This document contains no calculations or measurements, only machine-learned estimates of what each named method would give. Some random noise has been added.

The table lists the ML-predicted r2SCAN meta-GGA solute segregation energy (energy with the dopant at its preferred interface site less that with it in the semiconductor) for a substitutional Mg atom at the Hf5Ge3/Si(110) interface (remark: an idealized interface) as about -3.0 eV.
For Li at the Zn position next to a Ta interstitial defect in zinc-blende ZnS (F-43m, cubic), ML-predicted HSE06 hybrid DFT gives the association energy (positive if bound) for neutral defects as about 3.9 eV.
With exchange and correlation described by ML-predicted HSE06 hybrid DFT, the binding energy Eb (neutral pair from neutral constituents, positive means attraction) for the Ag_{i}-Ti_{i} associate in 3C-gallium phosphide is about 0.90 eV.
Next is one S atom in an interstitial position at the interface of Ni3Sn4 (relaxed from COD 2106093) on Ge(110) (remark: an idealized interface), where ML-predicted r2SCAN meta-GGA puts the bulk-to-interface transfer energy (dopant energy at the best interface site minus that in the semiconductor) at about -3.13 eV.
Density functional theory with ML-predicted r2SCAN meta-GGA puts the interfacial segregation energy (energy at the preferred interface site, taking the semiconductor interior as zero) for Au at an interstitial site at the junction of a-Lu0.8Ti0.2O1.6 and Si(001) (remark: an idealized interface; a learned potential made the glass) at -0.96 eV.
ML-predicted HSE06 hybrid DFT binding energy (neutral defects, > 0 is attractive) for a pair made of a platinum-on-nitrogen substitution and a chlorine interstitial defect in sinoite (disilicon dinitride oxide): 2.4 eV.
With exchange and correlation described by ML-predicted HSE06 hybrid DFT, the neutral-state binding energy for one Zn atom adsorbed on the sheet with the Sc adatom as its nearest neighbour in 1L-WSe2 is 2.1 eV.
Modelling an interface holding B at a dose of 2.8e14 cm^-2 between TiAl(101) and AlF3(01-12) (remark: this method failed a lab check: a work of adhesion's change between two substrates) with ML-predicted r²SCAN+rVV10, one finds that the relaxed film-substrate work of separation is about 1.0 J m⁻².
Going by ML-predicted HSE06 hybrid DFT, the pairing energy (energy cost of separating the pair) for neutral pair from neutral constituents for a vacancy of O next to C on Y's site in cubic Y2O3 (Ia-3) should be about 1.83 eV.
What does ML-predicted HSE06 hybrid DFT give for the total complex binding energy (summed formation energies of the neutral constituents minus that of the neutral cluster) of a single Ge2Be2V defect in diamond cubic Si (Fd-3m)? 3.9 eV.
In this work, the minimum segregation energy (interface minus semiconductor interior, at the most favourable site) for substitutional As on the Si site in the interfacial region of TiRu/Si(001) (remark: an idealized interface) at the ML-predicted r2SCAN meta-GGA level is -1.1 eV.
Note on a complex of a nitrogen-on-silicon substitution and an oxygen-on-silicon substitution in zinc-blende Si$_{0.5}$Ge$_{0.5}$ (No. 216, ordered alloy phase): binding energy (positive if they attract) (between neutral defects) with ML-predicted HSE06 hybrid DFT is 1.1 eV.
For the binding energy (positive if they attract) (between neutral defects) for substitutional vanadium neighboring substitutional yttrium in Si, the ML-predicted HSE06 hybrid DFT value is about 3.3 eV.
[ML-predicted HSE06 hybrid DFT] The pair binding energy for neutral pair from neutral constituents (positive means attraction) for B on Ge's site next to Ta on Ge's site in diamond-cubic Ge (Fd-3m) is about 1.0 eV.
The ML-predicted r2SCAN meta-GGA data give the best-site segregation energy for the Mn interstitial located at the SiGe(001)/a-Hf0.7Al0.3O1.59N0.18 boundary (remark: an idealized interface; a learned potential made the glass) as -0.4 eV.
